{"compound": "Sr2Cu3Ga5", "space_group": "No. 99", "method": "ML-DFT-r2SCAN", "electrical resistivity at 300 K [μΩ cm]": 18.0}
{"compound": "Ta3AlB8", "space_group": "No. 191", "method": "ML-DFT-r2SCAN", "electrical resistivity at 300 K [μΩ cm]": 15.3}
{"compound": "In3SiO6", "space_group": "R-3", "method": "ML-DFT-r2SCAN", "electrical resistivity at 300 K [μΩ cm]": 44.6}
{"compound": "TiNbC2", "space_group": "No. 166", "method": "ML-DFT-r2SCAN", "electrical resistivity at 300 K [μΩ cm]": 18.6}
{"compound": "NiSnGe", "space_group": "No. 160", "method": "ML-DFT-r2SCAN", "electrical resistivity at 300 K [μΩ cm]": 14.9}
{"compound": "ScIn7Si2Ge14Pd56", "space_group": "No. 123", "method": "ML-DFT-r2SCAN", "electrical resistivity at 300 K [μΩ cm]": 24.3}
{"compound": "Bi3Se3S", "space_group": "No. 225", "method": "ML-DFT-r2SCAN", "electrical resistivity at 300 K [μΩ cm]": 99}
{"compound": "Zr9SiN4", "space_group": "No. 224", "method": "ML-DFT-r2SCAN", "electrical resistivity at 300 K [μΩ cm]": 120}
{"compound": "CaCu2Ga2", "space_group": "No. 227", "method": "ML-DFT-r2SCAN", "electrical resistivity at 300 K [μΩ cm]": 15.2}
{"compound": "Ca2CuAl4Ge2", "space_group": "No. 139", "method": "ML-DFT-r2SCAN", "electrical resistivity at 300 K [μΩ cm]": 26.9}
{"compound": "SrPdIn2", "space_group": "No. 63", "method": "ML-DFT-r2SCAN", "electrical resistivity at 300 K [μΩ cm]": 20.6}
{"compound": "BaCo2Ge2", "space_group": "No. 70", "method": "ML-DFT-PBEsol", "electrical resistivity at 300 K [μΩ cm]": 63}
{"compound": "Ti2Cu2SnPt6", "space_group": "No. 99", "method": "ML-DFT-r2SCAN", "electrical resistivity at 300 K [μΩ cm]": 18.4}
{"compound": "Ba2C", "space_group": "No. 166", "method": "ML-DFT-PBEsol", "electrical resistivity at 300 K [μΩ cm]": 65}
{"compound": "Li2LaYSn2", "space_group": "No. 174", "method": "ML-DFT-r2SCAN", "electrical resistivity at 300 K [μΩ cm]": 60}
{"compound": "Mg6ZnC3", "space_group": "Ia-3", "method": "ML-DFT-r2SCAN", "electrical resistivity at 300 K [μΩ cm]": 27.0}